Machine-learning estimates, not calculations

Crystal; Theory; Remark; Work of separation [J/m²]
Fd-3m TiW(110) [bcc (110)] on Fm-3m HfO2(110); ML-predicted r2SCAN+rVV10; this method failed a lab check: work of separation; 2.47
cubic RuAl(110) deposited on tetragonal Ba3SiO5(112); ML-predicted r2SCAN+rVV10; this method failed a lab check: work of separation; 0.51